These calculated values have been blurred a little, so none is exact

## GeO2 (P3121), Pd migration by the interstitial mechanism, α-quartz, charge +2
approximate HSE06 hybrid DFT results
E_m along [0 0 1]: 0.52 eV

## bulk 2H-MoS2, interstitial Ag (Ag_{i}) diffusion, singly positive
approximate r2SCAN meta-GGA results
E_mig within the (0 0 1) plane: 0.4 eV